Machine-learning estimates, not calculations

With surrogate HSE06, we obtain for Lu on Hf's site next to Ti on Hf's site in HfZrO4 (space group Pc) (an ordered alloy) (remark: shallow levels aren't counted) a transition level for 0/-1 relative to the VBM of 0.7 eV.